Machine-learning estimates, not calculations

XeF2(101) covered by orthorhombic CsPbBr3(010) by estimated r2SCAN+rVV10 => work of separation W_sep 0.23 J/m^2
GaSb(100) covered by YCu5(0001) by estimated r2SCAN+rVV10 (remark: this method failed a lab check: work of separation) => work of separation W_sep 2.03 J/m^2
PdSi(111) covered by CoAl(110) by estimated r2SCAN+rVV10 (remark: this method has passed no lab check, and failed one on pairs that react) => work of separation W_sep 3.39 J/m^2
CoSi2(110) covered by Sr(001) by estimated r2SCAN+rVV10 (remark: this method has passed no lab check, and failed one on pairs that react) => work of separation W_sep 1.88 J/m^2
FeNi3(100) covered by Hf2Te(001) by estimated r2SCAN+rVV10 => work of separation W_sep 2.41 J/m^2
Pm-3m NdB6(111) on P-3m1 PtSe2(0001) by estimated r2SCAN+rVV10 => work of separation W_sep 0.65 J/m^2
Pm-3m HoRh(110) on I4/m Nb5Se4(110) by estimated r2SCAN+rVV10 => work of separation W_sep 1.89 J/m^2
Pd4Se(100) covered by Mo(110) by estimated r2SCAN+rVV10 => work of separation W_sep 4.56 J/m^2
Fm-3m Pt(100) on Fm-3m DyH2(111) by estimated r2SCAN+rVV10 => work of separation W_sep 3.96 J/m^2
I4/mcm Hf2Si(001) on Fm-3m TiC(100) by estimated r2SCAN+rVV10 => work of separation W_sep 3.53 J/m^2
Sr2NI(10-11) covered by SnO2(100) by estimated r2SCAN+rVV10 => work of separation W_sep 1 J/m^2
Fe2B(101) covered by Ta(110) by estimated r2SCAN+rVV10 => work of separation W_sep 4.74 J/m^2
Pt3Si(110) covered by TiAl3(101) by estimated r2SCAN+rVV10 => work of separation W_sep 4.1 J/m^2
Sb2Te3(0001) covered by Tm2O2S(0001) by estimated r2SCAN+rVV10 => work of separation W_sep 0.32 J/m^2
LiF(100) covered by FePd(001) by estimated r2SCAN+rVV10 (remark: this method failed a lab check: work of separation) => work of separation W_sep 1.28 J/m^2
RbIO3(11-20) covered by HfS3(001) by estimated r2SCAN+rVV10 => work of separation W_sep 0.27 J/m^2
NaF(100) covered by HfSi(110) by estimated r2SCAN+rVV10 (remark: this method failed a lab check: work of separation) => work of separation W_sep 0.67 J/m^2
LaAsTe(101) covered by BaWO4(001) by estimated r2SCAN+rVV10 => work of separation W_sep 0.55 J/m^2
R-3m SrCeN2(10-14) on I4/mmm Ca4P2O(001) by estimated r2SCAN+rVV10 => work of separation W_sep 0.87 J/m^2
CoF2(100) covered by RhSi(100) by estimated r2SCAN+rVV10 (remark: this method failed a lab check: work of separation) => work of separation W_sep 0.6 J/m^2
rutile-type GeO2(101) covered by Pd(001) by estimated r2SCAN+rVV10 (remark: this method failed a lab check: a work of adhesion's change between two substrates) => work of separation W_sep 1.56 J/m^2
K(111) covered by TiRe(100) by estimated r2SCAN+rVV10 => work of separation W_sep 1.32 J/m^2
MgAl2O4(110) covered by NdScO3(100) by estimated r2SCAN+rVV10 => work of separation W_sep 2.83 J/m^2
cubic SrZrO3(100) covered by Ga4GeO8(001) by estimated r2SCAN+rVV10 => work of separation W_sep 1.73 J/m^2
RuAl(100) covered by WB(112) by estimated r2SCAN+rVV10 => work of separation W_sep 6.13 J/m^2
Ni(110) covered by Zr2Se(010) by estimated r2SCAN+rVV10 => work of separation W_sep 4.16 J/m^2
DyNiSb(110) covered by IrO2(100) by estimated r2SCAN+rVV10 (remark: this method failed a lab check: work of separation) => work of separation W_sep 3.38 J/m^2
Nb3Sn(100) covered by Ga(001) by estimated r2SCAN+rVV10 => work of separation W_sep 3.24 J/m^2
Fm-3m NdTe(100) on Fm-3m Al(111) by estimated r2SCAN+rVV10 => work of separation W_sep 1.16 J/m^2
BaCu2Se2(101) covered by hexagonal Co(10-10) by estimated r2SCAN+rVV10 (remark: this method failed a lab check: work of separation) => work of separation W_sep 1.92 J/m^2
Pm-3m ZrIr3(100) on P6322 Ni3N(0001) by estimated r2SCAN+rVV10 => work of separation W_sep 4.88 J/m^2
P6/mmm TaB2(10-11) on P6/mmm YCu5(11-21) by estimated r2SCAN+rVV10 => work of separation W_sep 3.22 J/m^2